Compound & Space group & Method & Long-wavelength Δn \\
\hline
C10H6N2O4S & P-1 & ML-r2SCAN+rVV10 shifted to the HSE06 gap & 0.61 \\
Mg₂KRb₂H₇ & I4/mmm, no. 139 & ML-r2SCAN shifted to the HSE06 gap & 0.0063 \\
TlNbH2Cl8 & P-1 & ML-r2SCAN+U+rVV10 shifted to the HSE06 gap & 0.107 \\
InCl₃Pd & C2/m, no. 12 & ML-r2SCAN+rVV10 shifted to the HSE06 gap & 0.244 \\
U₂FeRb₂O₇ & I4/mmm, no. 139 & ML-r2SCAN+U shifted to the HSE06 gap & 0.050 \\
KLiThBr6 & P-31c & ML-r2SCAN+rVV10 shifted to the HSE06 gap & 0.0119 \\
Bi₂Y₄Te₃S₆ & R3m, no. 160 & ML-r2SCAN shifted to the HSE06 gap with spin–orbit coupling & 0.227 \\
TbBe₂B₅O₁₁ & Pna2₁, no. 33 & ML-r2SCAN shifted to the HSE06 gap & 0.028 \\
Tl₂RbCsTe₂ & P-3m1, no. 164 & ML-r2SCAN shifted to the HSE06 gap with spin–orbit coupling & 0.159 \\
Rb2NbCl4F2 & C2/m & ML-r2SCAN+rVV10 shifted to the HSE06 gap & 0.099 \\
KRb2Rh3F12 & R-3m & ML-r2SCAN shifted to the HSE06 gap & 0.081 \\
Cd(NH2)Cl & C2/c & ML-r2SCAN+rVV10 shifted to the HSE06 gap & 0.054 \\
FeLaGe₂S₇ & P2₁/c, no. 14 & ML-r2SCAN+U shifted to the HSE06 gap & 0.122 \\
Co₃Zn₂Sr₄F₁₈ & R3c, no. 161 & ML-r2SCAN+U shifted to the HSE06 gap & 0.0069 \\
Mg7SnMo16O32 & I-42m & ML-r2SCAN+U shifted to the HSE06 gap & 0.030 \\
MnV2O7 & Cc & ML-r2SCAN+U shifted to the HSE06 gap & 0.103 \\